Output of a DFT surrogate for possibly hypothetical materials (not first-principles results)

compound  symmetry  case  method  WF [eV]
Ti3Pt2  P4/mmm  (103) surface  ML-r2SCAN  4.05
Ni4Au intermetallic  I4/m  (110) surface plane  ML-r2SCAN  4.56
ZrPd4In3  P4/mmm  (111) surface  ML-r2SCAN  4.34
Zr2ScNb15 intermetallic  Pm-3n  (111) surface plane  ML-r2SCAN  3.67
Sc2RuCd2 intermetallic  I4/mmm  (100) surface plane  ML-r2SCAN  3.41
AcRuSn2 intermetallic  I4/mmm  (100) surface plane  ML-r2SCAN+rVV10  3.61
ordered Hf0.5Zr0.5Fe  P4/mmm  (101) surface plane  ML-r2SCAN  3.61
silver zinc germanide (AgZnGe2)  R-3m  (10-17) surface plane  ML-r2SCAN  4.39
TiZn2Rh intermetallic  P4/mmm  (111) surface plane  ML-r2SCAN  4.50
holmium cobalt boride (HoCoB2)  Pnma  (101) surface plane  ML-r2SCAN  2.50
NiPt2Sn8 intermetallic  P-1  (01-1) surface plane  ML-r2SCAN  4.33
V2MnRu  Fm-3m  (331) surface  ML-r2SCAN  4.19